Estimates for ideal, clean interfaces

Crystal & Method & Remark & Work of separation per unit area [J m-2] \\
\hline
Hf$_2$Ge(211) [I4/mcm] covered by NbO(100) [Pm$\bar{3}$m] & ML-estimated r2SCAN+rVV10 & - & 3 \\
NdCd(111) [Pm$\bar{3}$m] covered by Pt(100) [Fm$\bar{3}$m] & ML-estimated r2SCAN+rVV10 & - & 4.5 \\
Cmcm Pd3S(001) on Fm-3m RbI(100) & ML-estimated r2SCAN+rVV10 & this method failed a lab check: work of separation & 0.7 \\
Cr$_5$B$_3$(101) [I4/mcm] covered by RuB$_2$(110) [Pmmn] & ML-estimated r2SCAN+rVV10 & - & 4.7 \\